# Machine-learning estimates for materials that may not exist (not first-principles results)

With ML-r²SCAN+rVV10, we obtain for PdTe<sub>2</sub>/ML ZrS<sub>3</sub> an unrelaxed work of separation W<sub>sep</sub> of 0.3 J m-2.
With ML-r²SCAN+rVV10, we obtain for Os(0001)/ML ZrSe<sub>2</sub> an unrelaxed work of separation W<sub>sep</sub> of 1.5 J m-2.
With ML-r²SCAN+rVV10, we obtain for monolayer MoSi2N4 on NiSi2(111) an unrelaxed work of separation W<sub>sep</sub> of 0.3 J m-2.
Calculations on monolayer GeS on Sb(01-12) with ML-r²SCAN+rVV10 yield an unrelaxed work of separation W<sub>sep</sub> of 0.4 J m-2.